Surrogate-model predictions

compound & space group & system & functional & remark & result \\
\hline
anatase titanium dioxide & - & Ti-vacancy-assisted migration of Ti-site Sb, q = -3 & ML-predicted HSE & - & migration barrier 2.68 eV \\
tetragonal strontium titanate & - & diffusion of interstitial Ni, q = +2 & ML-HSE & - & migration barrier 1.97 eV \\
hexagonal lanthanum oxide & - & La-vacancy-assisted migration of La-site Ta, q = -2 & ML-estimated r²SCAN & - & migration barrier 2.06 eV \\
m-hafnium oxide & - & substitutional Na impurity at the Hf site next to a substitutional B impurity at the Hf site ($\mathrm{Na_{Hf}}$–$\mathrm{B_{Hf}}$) & surrogate HSE & shallow levels aren't counted & transition level above valence band (-2/-4) 2.23 eV \\
sinoite (disilicon dinitride oxide) & - & substitutional S impurity at the N site next to a substitutional Ca impurity at the Si site ($\mathrm{S_{N}}$–$\mathrm{Ca_{Si}}$) & ML-predicted HSE & - & binding energy (positive if they attract) (Ca_Si(-1) + S_N(+1) → Ca_Si–S_N(0)) 1.75 eV \\
3C-silicon carbide & No. 216 & C vacancy defect next to a substitutional Ge impurity at the Si site ($\mathrm{Vac_{C}}$–$\mathrm{Ge_{Si}}$) & ML-predicted HSE & - & binding energy (positive if they attract) (Ge_Si(0) + v_C(+1) → Ge_Si–v_C(+1)) 0.48 eV \\
zinc-blende Si$_{0.5}$Ge$_{0.5}$ & - & K interstitial defect next to a substitutional O impurity at the Ge site ($\mathrm{K_{i}}$–$\mathrm{O_{Ge}}$), an ordered alloy & surrogate HSE & shallow levels aren't counted & transition level above valence band (0/-1) 0.73 eV \\
gallium arsenide & - & Ni interstitial defect next to a substitutional B impurity at the Ga site ($\mathrm{Ni_{i}}$–$\mathrm{B_{Ga}}$) & ML-HSE & - & binding energy (positive if they attract) (between neutral defects) 0.17 eV \\